Properties predicted by machine learning for real and hypothetical materials (not first-principles results):

We ran ML-DFT-HSE06 on vanadium substituting for cadmium in Cd$_3$BeSe$_4$ (space group P$\bar{4}$3m) (remark: further charges may be stable) and found that its (+/0) thermodynamic transition level above the valence band edge is 1.28 eV.
We ran ML-DFT-HSE06 on the point defect $\mathrm{Cl_{Se}}$ in BiIrSe (space group P2$_1$3) (remark: further charges may be stable) and found that its (+/0) thermodynamic transition level above the valence band edge is 1.14 eV.
When Si on Ga's site in Ga4TiO8 (space group C2/m) is calculated with ML-DFT-HSE06 (remark: further charges may be stable), the (+/0) thermodynamic transition level above the valence band edge is 3.67 eV.
We ran ML-DFT-HSE06 on antisite S on the Pr sublattice in orthorhombic Pr2SnS5 (space group Pbam) (remark: further charges may be stable; 4f levels left out) and found that its (+/0) thermodynamic transition level above the valence band edge is 0.45 eV.
When interstitial Cs in CsAgTeS3 (space group P21/c) is calculated with ML-r2SCAN+rVV10 with HSE06 band edges (remark: further charges may be stable), the (+/0) thermodynamic transition level above the valence band edge is 1.71 eV.
When the point defect $\mathrm{O_{i}}$ in La$_2$O$_3$ (space group C2/m) is calculated with ML-r2SCAN with HSE06 band edges (remark: further charges may be stable), the (+/0) thermodynamic transition level above the valence band edge is 0.61 eV.
We ran ML-r2SCAN+rVV10 with HSE06 band edges on the point defect $\mathrm{Hf_{Sc}}$ in BaAgScSe$_3$ (space group P2$_1$/m) (remark: further charges may be stable) and found that its (+/0) thermodynamic transition level above the valence band edge is 1.35 eV.
We ran ML-r2SCAN with HSE06 band edges on the point defect $\mathrm{Gd_{Ni}}$ in CuNi$_3$O$_4$ (space group C2/m) (remark: further charges may be stable; 4f levels left out) and found that its (+/0) thermodynamic transition level above the valence band edge is 2.41 eV.
We ran ML-r2SCAN with HSE06 band edges on the point defect $\mathrm{Np_{S}}$ in NpO(SO$_4$) (space group C2/c) (remark: further charges may be stable) and found that its (+/0) thermodynamic transition level above the valence band edge is 1.06 eV.
When Ba on Au's site in NaAu31S16 (space group R-3m) is calculated with ML-DD-RSH-CAM (remark: further charges may be stable), the (+/0) thermodynamic transition level above the valence band edge is 2.32 eV.
When Pa on F's site in Rb3PaF8 (space group I4/mmm) is calculated with ML-DFT-HSE06 (remark: further charges may be stable), the (+/0) thermodynamic transition level above the valence band edge is 5.35 eV.
When the point defect $\mathrm{Cs_{Mo}}$ in ordered Cs$_{1.5}$Li$_{0.5}$Mo$_3$Se$_4$ (space group P$\bar{1}$) is calculated with ML-DFT-HSE06 (remark: further charges may be stable), the (+/0) thermodynamic transition level above the valence band edge is 0.45 eV.
We ran ML-DD-RSH-CAM on the point defect $\mathrm{C_{N}}$ in Hf$_2$GeN$_4$ (space group Cm) (remark: further charges may be stable) and found that its (+/0) thermodynamic transition level above the valence band edge is 0.54 eV.
When the point defect $\mathrm{Ge_{P}}$ in ordered Sr$_{0.5}$Ca$_{0.5}$P (space group P$\bar{6}$2m) is calculated with ML-DFT-HSE06 (remark: further charges may be stable), the (+/0) thermodynamic transition level above the valence band edge is 0.10 eV.
We ran ML-r2SCAN+rVV10 with HSE06 band edges on the point defect $\mathrm{Cr_{Cd}}$ in ordered Cd$_{0.5}$Zn$_{0.5}$Se (space group Pmn2$_1$) (remark: further charges may be stable) and found that its (+/0) thermodynamic transition level above the valence band edge is 0.56 eV.
When the point defect $\mathrm{Cu_{Ga}}$ in Ga$_2$O$_3$ (space group R$\bar{3}$c) is calculated with ML-DFT-HSE06 (remark: further charges may be stable), the (+/0) thermodynamic transition level above the valence band edge is 0.47 eV.